Estimated by a model fitted to DFT

{"compound": "Fd-3m LaRu2(100) on Cmc21 SrBi2Ta2O9(100)", "method": "estimated r2SCAN+rVV10", "remark": "this method failed a lab check: work of separation", "work of separation W_sep [J m⁻²]": 2.74}
{"compound": "orthorhombic BiTi8O7 (010)/orthorhombic ZnSb (010)", "method": "estimated r2SCAN+rVV10", "remark": "this method failed a lab check: work of separation", "work of separation W_sep [J m⁻²]": 1.22}